Calculated results with some random noise added

Calculations on interstitial Ge diffusion in GaAs (F-43m) (zinc-blende, charge 0) with approximate r2SCAN yield a migration energy (in all three dimensions) of 0.88 eV. Calculations on As(i), q = +1 in Si3N4 (β-phase) with approximate r2SCAN yield a hopping barrier for long-range diffusion (along [0 0 1]) of 0.08 eV. With approximate r2SCAN, we obtain for Cu_i with charge +2 in garnet Y3Al5O12 (unpaired electrons: 1) a diffusion barrier (along [1 -1 -1]) of 0.59 eV. Calculations on the interstitial Zr atom in the +2 charge state in GeO2 (P3121) (α-quartz) with approximate r2SCAN (remark: At the highest saddle the closed shell isn't the lowest electronic state) yield a migration energy (along [0 0 1]) of 2.42 eV.